Estimates for ideal, clean interfaces

compound & method & remark & work of separation [J/m²] \\
\hline
trigonal Ti₃O(0001)/rhombohedral PtTe(0001) junction & ML-predicted r²SCAN+rVV10 & - & 2.57 \\
bct In(101)/cubic TiPtGe(100) junction & ML-predicted r²SCAN+rVV10 & this method failed a lab check: work of separation & 2.03 \\
hexagonal NiSb(10-10)/columbite-type MgNb₂O₆(100) junction & ML-predicted r²SCAN+rVV10 & this method failed a lab check: work of separation & 0.59 \\
D0a Cu₃Al(100)/rhombohedral NaInSe₂(01-12) junction & ML-predicted r²SCAN+rVV10 & this method failed a lab check: work of separation & 0.84 \\
Pm-3m VIr3(110) on I-42m Cu2ZnGeS4(110) & ML-predicted r²SCAN+rVV10 & this method failed a lab check: work of separation & 1.97 \\
TiN(001) coating on GaN(10−10) (wurtzite type) & ML-predicted r²SCAN+rVV10 & this method failed its lab check & 1.23 \\
tetragonal MoO₂(001)/B2 YbIn(100) junction & ML-predicted r²SCAN+rVV10 & - & 2.36 \\
F-43m NiMnSb(110) on R-3m PdCoO2(01-15) & ML-predicted r²SCAN+rVV10 & - & 2.72 \\
monoclinic HfSe₃(001)/cubic BaF₂(110) junction & ML-predicted r²SCAN+rVV10 & - & 0.25 \\
face-centered cubic Au(111)/cementite-type Cr₃C(001) junction & ML-predicted r²SCAN+rVV10 & - & 3.83 \\
bcc Cr(111)/CsCl-type ErMg(111) junction & ML-predicted r²SCAN+rVV10 & - & 2.91 \\
tetragonal TaRu(110)/NaCl-type ThP(100) junction & ML-predicted r²SCAN+rVV10 & - & 2.9 \\
cubic Ba₃SnO(100)/SiO₂(001) [P4₁2₁2] junction & ML-predicted r²SCAN+rVV10 & this method failed a lab check: work of separation & 2.34 \\
orthorhombic YSi(010)/body-centered cubic W(110) junction & ML-predicted r²SCAN+rVV10 & - & 2.56 \\
AgMg(110) on TiO2-ended BaTiO3(001) (cubic perovskite structure) & ML-predicted r²SCAN+rVV10 & this method failed a lab check: a work of adhesion's change between two substrates & 1.53 \\
P63/mmc TiSe(10-10) on Pm-3m FeCo(110) & ML-predicted r²SCAN+rVV10 & - & 2.7 \\
C15 PrPt₂(110)/orthorhombic perovskite NaMgF₃(001) junction & ML-predicted r²SCAN+rVV10 & this method failed a lab check: work of separation & 1.1 \\
body-centered cubic Na(111)/delafossite PtCoO₂(0001) junction & ML-predicted r²SCAN+rVV10 & - & 3.59 \\
tetragonal ZrH₂(112)/cubic MgAg(100) junction & ML-predicted r²SCAN+rVV10 & - & 2.05 \\
TiAl(101) coating on TiC(110) (rock salt type) & ML-predicted r²SCAN+rVV10 & this method has passed no lab check, and failed one on pairs that react & 4.47 \\
tetragonal Ta₂Si(112)/cubic Ca(111) junction & ML-predicted r²SCAN+rVV10 & - & 2.21 \\
cubic LiCl(100)/SiO₂(001) [P4₁2₁2] junction & ML-predicted r²SCAN+rVV10 & - & 1.24 \\
orthorhombic Pt₂Ge₃(201)/cubic PtAl(100) junction & ML-predicted r²SCAN+rVV10 & - & 2.26 \\
Fm-3m TaN(100) on Pnma PbCl2(100) & ML-predicted r²SCAN+rVV10 & this method failed a lab check: work of separation & 1.34 \\
Nb(110) coating on W-terminated W₂B(001) (CuAl2 type) & ML-predicted r²SCAN+rVV10 & this method has passed no lab check, and failed one on pairs that react & 5.7 \\
orthorhombic ZrSi(010)/tetragonal TaO₂(100) junction & ML-predicted r²SCAN+rVV10 & - & 1.45 \\
Fd-3m HfW2(100) on F-43m NiMnSb(110) & ML-predicted r²SCAN+rVV10 & - & 3.67 \\
hexagonal NbN(10-11)/rhombohedral B₁₃C₂(0001) junction & ML-predicted r²SCAN+rVV10 & - & 3.88 \\
Sb(0001) coating on Ti₂N(101) (anti-rutile type) & ML-predicted r²SCAN+rVV10 & this method has passed no lab check, and failed one on pairs that react & 1.97 \\
orthorhombic ZrSi(111)/orthorhombic FeP₂(010) junction & ML-predicted r²SCAN+rVV10 & this method failed a lab check: work of separation & 2.79 \\
orthorhombic Y₄C₅(010)/rhombohedral KLaS₂(0001) junction & ML-predicted r²SCAN+rVV10 & this method failed a lab check: work of separation & 0.55 \\
Au(001) on LaGaO3(010) (orthorhombic perovskite structure) & ML-predicted r²SCAN+rVV10 & this method failed a lab check: a work of adhesion's change between two substrates & 1.5 \\